Throughout this document, values are a machine-learned model's estimates of what the named functional would produce, not calculations or measurements. Some random noise has been added.

The work of adhesion (energy per area to part the interface into relaxed surfaces, leaving the impurity where the energy is lower) obtained with surrogate r2SCAN+rVV10 for the interface between Cr(110) and C-ended WC(0001) containing zirconium at a dose of 1.4e15 cm^-2 (remark: this method has passed no lab check, and failed one on pairs that react) is 4.54 J/m2.
In surrogate HSE06 hybrid DFT, the binding energy (neutral pair from neutral constituents, positive means attraction) associated with Be on Hf's site next to Cd on Hf's site in HfZrO4 (Pc, an ordered alloy) is about -0.9 eV.
[surrogate r2SCAN meta-GGA] The interface segregation energy for substitutional germanium on the Si site where NbGe2 meets Si(110) (remark: an idealized interface) is -0.16 eV.
For a system consisting of the Al-Co pair (Al$_{Si}$–Co$_{Si}$) in diamond cubic silicon (Fd$\bar{3}$m), the surrogate HSE06 hybrid DFT binding energy (positive if they attract) (between neutral defects) is 0.50 eV.
The entry for a nearest-neighbor Sc_i–Cu_i pair in zinc-blende Si0.5Ge0.5 (ordered alloy) records the surrogate HSE06 hybrid DFT binding energy (positive if they attract) (between neutral defects) as about 0.9 eV.
If you need the work of separation after relaxation for the Pt(111)/Al2SiO5(001) boundary decorated with 5.7 atoms of oxygen per square nanometre (remark: not checked against measurements), surrogate r2SCAN meta-GGA gives about 0.7 J/m2.
